crystal & theory & remark & unrelaxed work of separation [J/m²] \\
\hline
Co3Bi on amorphous Al2O3 & ML-r2SCAN & a learned potential made the glass & 0.15 \\
crystalline SnPb on amorphous HfO2 with 7 O/nm² between them & ML-r2SCAN & a learned potential made the glass & 2.80 \\
crystalline W3Sc on amorphous HfSiO4 & ML-r2SCAN & a learned potential made the glass & 2.84 \\
AgAl on amorphous ZrO2 with 7 O/nm² between them & ML-r2SCAN & a learned potential made the glass & 4.07 \\
amorphous ZrO2/largely disordered PbTa interface, with 2 interfacial O atoms per nm² & ML-r2SCAN & a learned potential made the glass & 2.08 \\
amorphous HfO2/crystalline RhRe interface, with 2 interfacial O atoms per nm² & ML-r2SCAN & a learned potential made the glass & 2.04 \\
WOs on amorphous HfO2 with 4.5 O/nm² between them & ML-r2SCAN & a learned potential made the glass & 2.94 \\
amorphous ZrO2/crystalline W3ZrC4 interface, with 7 interfacial O atoms per nm² & ML-r2SCAN & a learned potential made the glass & 2.83 \\